Machine-learning estimates, not calculations

crystal	space group	case	method	remark	result
monoclinic HfO2	-	nearest-neighbor pair of La in place of one Hf atom and Ba at a Hf site	estimated HSE06	-	fixed-charge binding energy for Ba_Hf(-2) + La_Hf(-1) → Ba_Hf–La_Hf(-3) -0.08 eV
4H-SiC	-	Be_C-O_Si pair	ML-predicted HSE06	shallow levels aren't counted	thermodynamic -1/-2 level above the valence band 2.52 eV
C	-	interstitial I atoms, q = +3, diamond-cubic	ML-r2SCAN	-	diffusion barrier 5.96 eV
monoclinic ZrO2	-	+2 state of Fe_int	surrogate HSE06	-	kinetic barrier to long-range diffusion 3.16 eV
wurtzite GaN	P63mc	C_N-Na_i pair	estimated HSE06	-	binding energy of the neutral pair 3.06 eV
low quartz (SiO2)	-	Fe_Si-F_i pair	ML-HSE06	-	fixed-charge binding energy (q = +1) 0.92 eV
rhombohedral LaAlO3	-	chlorine in place of one oxygen atom paired with niobium in place of one aluminum atom	ML-predicted HSE06	shallow levels aren't counted	transition level above valence band (+3/+2) 3.56 eV
β-Ga2O3	C2/m	extra, interstitial Mn atom beside a Mn_Ga substitution	ML-predicted HSE06	-	neutral complex dissociation energy 1.81 eV
MgO	Fm-3m	Ga_Mg-Fe_i complex	surrogate HSE06	shallow levels aren't counted	ε(+1/0) referenced to the valence band edge 5.4 eV
alpha-Al2O3	-	complex of Ba on the Al sublattice and a single Cu interstitial at nearest-neighbour separation	estimated HSE06	-	binding energy, neutral complex from neutral partners 6.95 eV
germanium	-	K_Ge-Si_Ge complex	ML-HSE06	shallow levels aren't counted	-1/-2 thermodynamic level below the CBM 0.03 eV
HfZrO4	Pc	Sr on Hf's site next to interstitial F, an ordered alloy	ML-predicted HSE06	-	E_B (neutral) 1.48 eV
BN	F-43m	Cd_i, q = +2, zinc-blende	ML-r2SCAN	-	long-range migration barrier 1.46 eV
WSe2	P63/mmc	diffusing Au interstitials, q = +1, bulk 2H	estimated r2SCAN	-	migration barrier 0.73 eV
alpha-CaF2	-	complex of a Re_Ca substitution and interstitial Na	ML-HSE06	shallow levels aren't counted	ε(+4/+3) − E_V 2.37 eV
diamond cubic Si	Fd-3m	Al_Si-Pd_Si pair	estimated HSE06	shallow levels aren't counted	0/-1 level, VBM-referenced 0.69 eV
zinc-blende GaAs	F-43m	Cd substituting for Ga beside a Ca atom occupying a Ga site	ML-predicted HSE06	-	binding energy of the 0 complex 0.03 eV
SnO2	P42/mnm	Mo(i) carrying total charge +1, rutile	ML-estimated r2SCAN	-	long-range migration barrier 0.96 eV
wurtzite ZnO	P63mc	C on O's site next to C on Zn's site	ML-predicted HSE06	-	complex binding energy, C_O(+2) + C_Zn(+2) → C_O–C_Zn(+4) 1.78 eV
CuAu-I ordered InGaAs2	P-4m2	nearest-neighbor pair of substitutional magnesium on the indium sublattice and calcium at an indium site, an ordered alloy	ML-predicted HSE06	-	defect-pair binding energy for Ca_In(-1) + Mg_In(-1) + h⁺ → Ca_In–Mg_In(-1) -0.11 eV
YOF	-	interstitial Sn atoms in the +4 charge state, rhombohedral	ML-r2SCAN	-	kinetic barrier to long-range diffusion 2.62 eV
cuprite Cu2O	-	complex of the Mo-on-Cu substitution and an extra Co atom between lattice sites at nearest-neighbour separation	ML-estimated HSE06	shallow levels aren't counted	transition level below conduction band (+1/0) 0.94 eV
Nb	Im-3m	B on Nb moving with a neighbouring V_Nb, bcc	ML-estimated r2SCAN	-	long-range migration barrier 1.16 eV
HfSiO4	I41/amd	Re atom occupying a Si site beside In in place of one Hf atom	surrogate HSE06	-	fixed-charge binding energy for In_Hf(-1) + Re_Si(+3) → In_Hf–Re_Si(+2) 1.09 eV